Estimates for ideal, clean interfaces

Crystal & Theory & Work of separation W_sep [J/m2] \\
\hline
film of hexagonal sodium phosphide (0001) on tetragonal strontium peroxide (001) & ML-r²SCAN+rVV10 & 0.49 \\
film of tetragonal Nb3Si(100) on cubic tantalum carbide (100) & ML-r²SCAN+rVV10 & 2.89 \\
Pm-3m PrMg(110) on Fm-3m Ir(100) & ML-r²SCAN+rVV10 & 4.41 \\
film of orthorhombic dimolybdenum carbide (111) on tetragonal tungsten monoboride (001) & ML-r²SCAN+rVV10 & 4.06 \\